BeIn₂GeN₄ [I-4], temperature: 300 by ML-r²SCAN -> r2SCAN-BTE orientationally averaged lattice thermal conductivity at 300 K in the isotopically pure limit 33 W/(m·K)
TlBiO2 [C2/c] by ML-r²SCAN -> high-frequency dielectric constant ε∞ 5.76
Ac₂SnBr₈ [C2/m], (10-3) slab by ML-r2SCAN+rVV10 -> ionization energy 6.63 eV
Sb(01-12)/single-layer HfS₂ contact by ML-r2SCAN+rVV10 -> unrelaxed W_sep 0.34 J m-2
V₃InC [Cmcm], (131) slab by ML-r²SCAN -> E_vac − EF 4.22 eV
amorphous Mg46Ti27La19Si8 oxide by ML-r²SCAN (remark: a learned potential made the glass) -> per-atom formation energy -3.13 eV atom⁻¹
LiMg₂BSe₄ [I-42m], Be_B, growth conditions giving the lowest defect formation energy by ML-r2SCAN+rVV10 with HSE06 band edges (remark: further charges may be stable) -> midgap formation energy 0.03 eV
LiTiRhGe [F-43m] by ML-r²SCAN -> hole mass 0.88 m_e